* langasite-type NbAl3Ca3Si2O14, substitutional Ta impurity at the Nb site (TaNb): ML-HSE (remark: further charges may be stable) transition level ε(+1/0) measured from the VBM 1.3 eV
* Sb2S3 (100) (Pnma) on CdSe (110) (F-43m): ML-r²SCAN+rVV10 (remark: this method failed a lab check) work of separation 0.3 J m⁻²
* Pb(001) on HfN(001) (rock salt structure): ML-r²SCAN+rVV10 (remark: this method failed a lab check) work of separation 1.4 J m⁻²
* V3Sb on Ge(111): ML-r²SCAN energy per unit interface area 0.9 J m⁻²
* 4H-SiC (0001) with a MoP overlayer: ML-r²SCAN energy per unit interface area 1.7 J m⁻²
* a-B0.9Al0.1O1.5 on 4H-SiC: ML-r²SCAN with hybrid band edges (remark: a learned potential made the glass; this method failed a lab check) conduction-edge offset (barrier for electrons) 3.3 eV
* Gd3Ga5HfO14 (P321): ML-HSE high-frequency relative permittivity 3.7
* ZnSiAs2 (Pna21): ML-r²SCAN+rVV10 electron effective mass m* 0.4 mₑ